| Formula | Theory | Remark | Density [g/cc] |
|---|---|---|---|
| amorphous Ge–Sb–Se (15 at.% Ge, 39 at.% Sb and 46 at.% Se) | ML-r²SCAN+rVV10 | a learned potential made the glass | 5.24 |